Estimates, from a fitted model

For each compound: ML-estimated highest phonon frequency [cm-1]; ML-estimated Debye temperature Θ_D [K]; ML-estimated compression modulus [GPa]; ML-estimated coefficient of thermal conductivity [W/(m K)]; ML-estimated formation enthalpy [eV/atom]
Pr₅Cl₉O₂ = 414 240 50 1.12 -2.97
KLiS₅ = 536 230 16 1.33 -0.68
Mg₀.₅₆Eu₀.₄₄S (Fm3̄m, cubic) = 307 330 59 2.34 -2.04
Ca3TaFe3Ge2O14 = 865 380 110 1.83 -2.47
Lu3FeO6 (Cmc21) = 687 400 170 4.66 -3.33
K₂Si₂Pd = 621 240 28 2.01 -0.28
Cu₂NiWO₆ = 843 390 140 2.70 -1.47
CrSb₂O₆ = 793 520 160 9.4 -1.80
Sm₇Ge₁₀N₈ = 554 360 110 10.8 -0.94
Cu₂Zn₀.₃Fe₀.₇SnS₄ = 353 300 71 2.53 -0.53
CuB₄O₇ = 1317 920 200 13.1 -2.41
PbMoSe3 = 302 180 46 1.37 -0.55
Gd₃O₄ = 551 360 130 3.31 -3.76
Cu₃Mo₀.₁W₁.₉O₉ = 969 330 70 2.78 -1.60
In₃P₄O₁₄ = 1206 460 74 6.8 -2.37
EuCO₃ = 1302 360 70 3.03 -2.52
TiFeBi0.93Nd0.07PbO6 = 707 320 100 1.67 -2.00
La3.3Si0.7 = 203 170 35 3.95 -0.33
HgGa₂Ge₂ = 226 210 57 18.8 -0.03
K₂LiSbCl₆ (R3̄m, rhombohedral) = 311 190 17 0.55 -1.68
LiAgB₂ = 1117 460 90 30.1 -0.09
HgCr1.97In0.03S4 = 394 240 90 2.39 -0.76
Cs₄Zr₂Ga₂O₁₃ (Pmmn, orthorhombic) = 840 290 54 1.47 -2.14
Y2N3 = 928 480 140 5.8 -1.42